# Surrogate-model predictions for materials that may not exist (not simulated directly)

La₄AuAsS₂ [P2/m] by ML-r²SCAN+rVV10 → absorption of a small sphere in water (700 to 1350 nm) 14.4 μm²/μm³